1. CdO (cadmium monoxide) in #186, O diffusion via vacancies, ion charge: -2, path: the easiest: ML-HSE06 on a learned potential's paths migration energy barrier 1.09 eV
2. Rb<sub>3</sub>AgF<sub>7</sub> in #127, F diffusion via vacancies, ion charge: -1, path: the easiest: ML-HSE06 on a learned potential's paths migration energy barrier 0.41 eV
3. Ti5Al3 in I4/mcm, Ti migration by the vacancy mechanism, path: the easiest: ML-r2SCAN on a learned potential's paths migration energy barrier 0.60 eV
4. Sr<sub>4</sub>HfO<sub>6</sub> in #167, O diffusion via vacancies, ion charge: -2, path: the easiest: ML-r2SCAN on a learned potential's paths migration energy barrier 0.66 eV